Surrogate-model predictions

ZnTe [F-43m], silicon hopping between interstitial positions, zinc-blende, doubly positive by ML-estimated HSE06 → migration barrier 0.77 eV
Ir [Fm-3m], F migration by the interstitial mechanism, fcc by surrogate r2SCAN → migration barrier 1.48 eV